Crystal & Symmetry & Functional & Predicted bandgap energy [eV] \\
\hline
Ca$_4$GeSiB$_4$O$_{14}$ & P1 & ML-G0W0 with spin-orbit coupling & 8.02 \\